Crystal & Space group & System & Functional & Energy cost of swapping two nearby atoms [eV] \\
\hline
calcium titanium nitride (Ca$_5$Ti$_2$N$_6$) & C2/m, monoclinic & Ca–Ti exchange defect, charge: 0 & ML-r²SCAN & 2.7 \\